Calculated results with some random noise added

| Crystal | Case | Theory | Remark | Energy lowering upon pairing, Ca_Hf(0) + Si_Hf(0) → Ca_Hf–Si_Hf(0) [eV] |
|---|---|---|---|---|
| monoclinic HfO2 | nearest-neighbor pair of silicon in place of one hafnium atom and a calcium atom occupying a hafnium site | approximate HSE06 | the host may rearrange around Ca_Hf–Si_Hf(0); the host may rearrange around Ca_Hf(0) | 1.58 |